crystal & symmetry & case & theory & remark & result \\
\hline
cubic cesium sodium scandium fluoride (Cs2NaScF6) & Fm-3m & F_i defect & ML-HSE06 & further charges may be stable & (0/+) charge transition level above the VBM 1.05 eV \\
BAs(001) with a Na overlayer & - & - & ML-r2SCAN & - & specific interfacial energy -0.60 J/m^2 \\
tetragonal Fe3SiH2Pt(1 1 0) & I422 & - & ML-r2SCAN & - & electron work function 4.64 eV \\
ZnTe(001) with an IrGe overlayer & - & - & ML-r2SCAN & - & specific interfacial energy 1.11 J/m^2 \\
cubic Ir & Fm-3m & single chromium impurity atom & ML-r2SCAN & - & E_sol relative to the pure solute element -0.88 eV \\
Sr2SnSb4S10 & P42/mbc & Sn on Sb's site, in the growth that favours it most & ML-r2SCAN+rVV10 with HSE06 band edges & further charges may be stable & midgap formation energy 0.27 eV \\
Be4Te3S & Pmm2 & Te on Be's site & ML-r2SCAN+rVV10 with HSE06 band edges & further charges may be stable & acceptor ionization energy (-/0) 1.53 eV \\
orthorhombic Sc4ZnSn3 intermetallic & Pmm2 & - & ML-r2SCAN & - & plasma frequency 3.06 eV \\
monoclinic chromium rhodium phosphide (Cr3RhP4) & Pm & - & ML-r2SCAN & - & plasma frequency 1.90 eV \\
amorphous Si64Zr33B3 oxide & - & - & ML-r2SCAN+rVV10 & a learned potential made the glass & elastic modulus (E) 72 GPa \\
triclinic Li2CePuI8O2 & P-1 & - & ML-r2SCAN+rVV10 & - & hole effective mass m_p* 1.48 m0 \\
triclinic Mn2SbMoPt2O12 & P-1 & - & ML-r2SCAN+U & - & predicted energy gap 0.34 eV \\
ZnO(0001) with a TiH2 overlayer & - & - & ML-r2SCAN & - & specific interfacial energy -3.18 J/m^2 \\
a-Ge0.22Si0.32Te0.46 & - & - & ML-r2SCAN & a learned potential made the glass & ε_s 16.4 \\
GaN/Mg0.125Cd0.125Zn0.75O on a (10−10) ZnO substrate & - & - & ML-HSE06 + SOC & this method failed a lab check & conduction-band edge of Mg0.125Cd0.125Zn0.75O above that of GaN -0.43 eV \\
Er3Si5 on GaN(000-1) & - & - & ML-r2SCAN & - & specific interfacial energy 0.05 J/m^2 \\